Estimated by a model fitted to DFT

Task: estimate the ML-estimated HSE06 result for Al on Hf's site next to Re on Zr's site in HfZrO4 (space group Pc) (an ordered alloy).
Answer: binding energy (isolated defects minus complex) for n-type limit, EF = Ec -0.27 eV

Task: estimate the surrogate HSE06 result for Cl(O)–Mg(Sc) in cubic scandium(III) oxide.
Answer: binding energy (isolated defects minus complex) for (Cl(O)–Mg(Sc))⁻ from Cl(O)⁰ + Mg(Sc)⁻ 0.71 eV

Q: What does estimated HSE06 give for As on Sn's site next to Nb on Sn's site in rutile SnO2 (space group P42/mnm)?
A: The binding energy (isolated defects minus complex) for (As(Sn)–Nb(Sn))²⁺ from As(Sn)⁺ + Nb(Sn)⁺ is -0.18 eV.

Q: What does ML-estimated HSE06 give for Fe(Ga)–Mnᵢ in cubic gallium(III) arsenide?
A: The binding energy (isolated defects minus complex) for (Fe(Ga)–Mnᵢ)⁺ from Fe(Ga)⁰ + Mnᵢ⁺ is 0.85 eV.

Task: estimate the ML-estimated HSE06 result for Cl(P)–Beᵢ in zincblende indium(III) phosphide (space group F4̄3m).
Answer: binding energy (isolated defects minus complex) for neutral pair from neutral constituents 0.76 eV

Q: What does ML-predicted HSE06 give for Cd(Ga)–Re(Ga) in β-gallia (space group C2/m)?
A: The binding energy (isolated defects minus complex) for neutral pair from neutral constituents is 3.21 eV.

Task: estimate the ML-predicted HSE06 result for Be(Si)–Hf(Si) in low quartz (silicon dioxide).
Answer: binding energy (isolated defects minus complex) for (Be(Si)–Hf(Si))⁰ from Be(Si)⁰ + Hf(Si)⁰ 1.21 eV

Task: estimate the ML-predicted HSE06 result for Lu(Hf)–Nᵢ in monoclinic hafnium dioxide.
Answer: binding energy (isolated defects minus complex) for (Lu(Hf)–Nᵢ)⁴⁻ from Lu(Hf)⁻ + Nᵢ³⁻ -0.39 eV

Q: What does estimated HSE06 give for As(N)–Oᵢ in alpha-gallium(III) nitride?
A: The binding energy (isolated defects minus complex) for (As(N)–Oᵢ)⁰ from As(N)⁰ + Oᵢ⁰ is 0.08 eV.

Q: What does ML-predicted HSE06 give for Ca on Al's site next to interstitial vanadium (V, which isn't a vacancy) in theta-Al2O3 (space group C2/m)?
A: The binding energy (isolated defects minus complex) for neutral pair from neutral constituents is 5.16 eV.

Q: What does ML-predicted HSE06 give for F(O)–Sc(Zn) in B4 zinc(II) oxide?
A: The binding energy (isolated defects minus complex) for (F(O)–Sc(Zn))²⁺ from F(O)⁺ + Sc(Zn)⁺ is -0.66 eV.

Task: estimate the estimated HSE06 result for Ga(Ge)–Te(Ge) in diamond-cubic germanium (space group Fd3̄m).
Answer: binding energy (isolated defects minus complex) for (Ga(Ge)–Te(Ge))⁺ from Ga(Ge)⁻ + Te(Ge)²⁺ 0.83 eV

Task: estimate the estimated HSE06 result for Se(Si)–Si(Ge) in zincblende Si₀.₅Ge₀.₅ (space group F4̄3m) (an ordered alloy).
Answer: binding energy (isolated defects minus complex) for neutral pair from neutral constituents 0.74 eV

Task: estimate the estimated HSE06 result for Li on Y's site next to Sb on Y's site in cubic Y2O3 (space group Ia-3).
Answer: binding energy (isolated defects minus complex) for (Li(Y)–Sb(Y))⁰ from Li(Y)²⁻ + Sb(Y)²⁺ 1.4 eV

Q: What does estimated HSE06 give for Cl on O's site next to Cl on O's site in rutile TiO2 (space group P42/mnm)?
A: The binding energy (isolated defects minus complex) for (Cl(O)–Cl(O))⁴⁺ from Cl(O)⁺ + Cl(O)³⁺ is 0.1 eV.

Task: estimate the estimated HSE06 result for Ti(Hf)–Cᵢ in zircon-type hafnium orthosilicate.
Answer: binding energy (isolated defects minus complex) for (Ti(Hf)–Cᵢ)²⁻ from Ti(Hf)⁻ + Cᵢ⁻ 0.69 eV

Q: What does surrogate HSE06 give for C on O's site next to Te on O's site in Cu2O (space group Pn-3m)?
A: The binding energy (isolated defects minus complex) for neutral pair from neutral constituents is 0.82 eV.

Q: What does ML-predicted HSE06 give for Fe(Si)–Crᵢ in elemental silicon-I?
A: The binding energy (isolated defects minus complex) for (Fe(Si)–Crᵢ)²⁺ from Fe(Si)⁺ + Crᵢ⁺ is 0.3 eV.

Q: What does ML-HSE06 give for As(C)–Coᵢ in diamond (carbon)?
A: The binding energy (isolated defects minus complex) for neutral pair from neutral constituents is 2.36 eV.

Q: What does ML-HSE06 give for Ag(Ga)–W(Ga) in 3C-gallium(III) phosphide?
A: The binding energy (isolated defects minus complex) for EF = Ev + Eg/2 is 0.83 eV.

Task: estimate the ML-predicted HSE06 result for W(La)–Oᵢ in hexagonal lanthanum(III) oxide (space group P3̄m1).
Answer: binding energy (isolated defects minus complex) for (W(La)–Oᵢ)⁻ from W(La)⁺ + Oᵢ²⁻ 0.81 eV

Task: estimate the ML-predicted HSE06 result for O(Zr)–Sn(Zr) in zirconium orthosilicate (space group I4₁/amd).
Answer: binding energy (isolated defects minus complex) for (O(Zr)–Sn(Zr))⁴⁻ from O(Zr)⁴⁻ + Sn(Zr)⁰ 0.42 eV

Q: What does surrogate HSE06 give for Mo on In's site next to Mo on In's site in bixbyite In2O3 (space group Ia-3)?
A: The binding energy (isolated defects minus complex) for n-type limit, EF = Ec is -0.67 eV.

Q: What does ML-HSE06 give for Ge(Al)–Clᵢ in w-aluminium nitride?
A: The binding energy (isolated defects minus complex) for neutral pair from neutral constituents is 2.75 eV.